Surrogate-model predictions

Within ML-predicted HSE06, a single Sb atom replacing Si adjacent to Ga occupying one Si site in beta-Si3N4 (remark: shallow levels aren't counted) is found to have a 0/-2 thermodynamic level below the CBM of 1.72 eV.
Within surrogate HSE06, the Fe interstitial directly beside an interstitial H atom in zinc-blende AlAs (remark: shallow levels aren't counted) is found to have a ε(+2/+1) − E_V of 0.12 eV.
Within ML-DFT-HSE06, a pair made of F at an interstitial site and vanadium at an interstitial site in ZnTe (zinc telluride) in F-43m, no. 216 is found to have a binding energy of the complex for neutral pair from neutral constituents (> 0 is attractive) of 2.26 eV.
Within surrogate HSE06, the first-neighbour pair formed by S at a site normally held by O and substitutional C on the Hf site in zircon-type HfSiO4 (remark: shallow levels aren't counted) is found to have a position of the +2/0 level above the VBM of 2.04 eV.
A complex of the Li_i defect and the O-on-Si substitution at nearest-neighbour separation in diamond cubic Si was studied in surrogate HSE06 (remark: shallow levels aren't counted), where its thermodynamic charge transition level (0/-1) from the valence band equals 1.03 eV.
Mobile interstitial Mn in charge state +1 in orthorhombic Si2N2O was studied in ML-HSE06, where its rate-limiting migration barrier equals 0.3 eV.
Within estimated HSE06, interstitial Fe beside I on the O site in monoclinic HfO2 is found to have a complex binding energy with E_F at mid-gap of 0.06 eV.
Within surrogate HSE06, Zn at a site normally held by Zr paired with the Sb-on-Zr substitution at nearest-neighbour distance in monoclinic ZrO2 in P21/c (remark: shallow levels aren't counted) is found to have a transition level above valence band (+2/+1) of 0.37 eV.
Within ML-predicted HSE06, a complex of the As-on-B substitution and Al at a site normally held by B at nearest-neighbour separation in h-BN (remark: shallow levels aren't counted) is found to have a transition level above valence band (-1/-2) of 5.01 eV.
Within ML-predicted HSE06, the +2 state of interstitially diffusing Zr in BeO in P63mc (wurtzite) is found to have a long-range migration barrier of 2.1 eV.
Within ML-estimated r2SCAN, interstitial Zr with charge +4 in zinc-blende BAs is found to have a migration energy of 2.79 eV.
Within ML-estimated HSE06, W on Ga's site next to interstitial H in β-Ga2O3 in C2/m is found to have a binding energy (positive if they attract) (W_Ga(0) + H_i(+1) → W_Ga–H_i(+1)) of 0.11 eV.
The Pt interstitial in charge state +1 in C (diamond-cubic) was studied in ML-r2SCAN, where its migration barrier equals 4.11 eV.
A complex of substitutional S on the Si sublattice and a Fe atom at an interstitial site in 4H-SiC was studied in ML-estimated HSE06, where its energy lowering upon pairing, S_Si(+1) + Fe_i(+1) → S_Si–Fe_i(+2) equals 0.32 eV.
Within ML-HSE06, a nearest-neighbor pair of substitutional Sc on the Ti sublattice and B replacing a Ti atom in tetragonal SrTiO3 (remark: shallow levels aren't counted) is found to have a ε(0/-1) above the valence band maximum of 0.67 eV.
Within ML-HSE06, one Ag atom in place of a host Ti atom paired with the Mg_Ti substitutional defect at nearest-neighbour distance in anatase TiO2 is found to have a pair binding energy at total charge 0 of 0.75 eV.